Approximate values from a learned model for possibly hypothetical materials (not simulated directly).

Calculations on RuRe<sub>2</sub>O<sub>6</sub> (#60) with ML-r²SCAN yield a maximum on-site magnetic moment of 0.53 μ_B.